| Compound | Functional | Remark | Interface separation energy [J m⁻²] |
|---|---|---|---|
| Au(111) bonded to VC(001) (rock salt type) | ML-r²SCAN+rVV10 | this method failed a lab check | 1.7 |
| Bi(0001) bonded to WC-terminated W2C(110) (ζ-Fe2N type) | ML-r²SCAN+rVV10 | this method failed a lab check | 1.6 |
| Ta(110) bonded to Ta-terminated TaN(10−11) (tungsten carbide structure) | ML-r²SCAN+rVV10 | this method failed a lab check | 4.5 |
| Zn(0001) bonded to TiC(001) (rock salt type) | ML-r²SCAN+rVV10 | this method failed a lab check | 1.5 |
| Cu(001) bonded to Hf-terminated SrHfO3(101) (orthorhombic perovskite type) | ML-r²SCAN+rVV10 | this method failed a lab check | 1.4 |
| Pt(001) bonded to HfGeO4(112) (scheelite type) | ML-r²SCAN+rVV10 | this method failed a lab check | 1.7 |
| Rh(001) bonded to LaGaO3(010) (orthorhombic perovskite type) | ML-r²SCAN+rVV10 | this method failed a lab check | 2.4 |
| Ba(110) bonded to TaSi2(0001) (C40 type) | ML-r²SCAN+rVV10 | this method failed a lab check | 1.8 |
| Fe(110) bonded to BeO(11−20) (wurtzite type) | ML-r²SCAN+rVV10 | this method failed a lab check | 1.1 |
| In(101) bonded to Si-terminated V3Si(111) (A15 type) | ML-r²SCAN+rVV10 | this method failed a lab check | 2.3 |
| CuZn(110) bonded to VB(101) (CrB type) | ML-r²SCAN+rVV10 | this method failed a lab check | 3.3 |
| Ni(001) bonded to K-terminated KMgF3(001) (cubic perovskite type) | ML-r²SCAN+rVV10 | this method failed a lab check | 0.3 |
| Ca(001) bonded to V-terminated VB2(0001) (aluminium diboride type) | ML-r²SCAN+rVV10 | this method failed a lab check | 2.1 |
| Ni(111) on TiSi2(010) (C54 structure) | ML-r²SCAN+rVV10 | this method failed a lab check | 4.1 |
| Tl(0001) on NaTaO3(001) (orthorhombic perovskite structure) | ML-r²SCAN+rVV10 | this method failed a lab check | 0.4 |
| Ag(001) on PbWO4(101) (scheelite structure) | ML-r²SCAN+rVV10 | this method failed a lab check | 0.5 |
| In(101) bonded to Ti-terminated PbTiO3(100) (tetragonal perovskite type) | ML-r²SCAN+rVV10 | this method failed a lab check | 0.7 |
| Ca(111) bonded to LiYF4(101) (scheelite type) | ML-r²SCAN+rVV10 | this method failed a lab check | 0.6 |
| Cr(110) bonded to Pb-terminated PbTiO3(100) (tetragonal perovskite type) | ML-r²SCAN+rVV10 | this method failed a lab check | 1.3 |
| Rh(111) bonded to TiSi(210) (FeB type) | ML-r²SCAN+rVV10 | this method failed a lab check | 4.8 |
| Cu(001) on CaF2(110) (fluorite structure) | ML-r²SCAN+rVV10 | this method failed a lab check | 0.5 |
| Sn(100) bonded to Ti2N(111) (anti-rutile type) | ML-r²SCAN+rVV10 | this method failed a lab check | 1.9 |
| Fe(110) on LaPO4(010) (monazite structure) | ML-r²SCAN+rVV10 | this method failed a lab check | 0.8 |
| CoAl(110) bonded to NaCl(110) (rock salt type) | ML-r²SCAN+rVV10 | this method failed a lab check | 0.5 |